| formula | space group | case | method | remark | result |
|---|---|---|---|---|---|
| ZnPtO3 | R-3 | (11-20) surface | ML-DFT-r2SCAN | - | E_surf 1.5 J m-2 |
| Ba0.5Sr0.5Zr0.25Hf0.75O3/NaSbO3 heterojunction, strained to NaSbO3 (001) | - | - | an ML model of a dielectric-dependent hybrid+SOC | this method failed a lab check | conduction band offset E_c(NaSbO3) − E_c(Ba0.5Sr0.5Zr0.25Hf0.75O3) -2.6 eV |
| CuBSe2 | Pna21, No. 33 | F_Se defect, in the growth environment that most promotes this defect | ML-r²SCAN with HSE06 band edges | further charges may be stable | midgap formation energy 2.2 eV |
| two-layer MoCoTeO6 | - | - | ML-r²SCAN+rVV10 | this method failed a lab check | interlayer separation energy 0.54 J m-2 |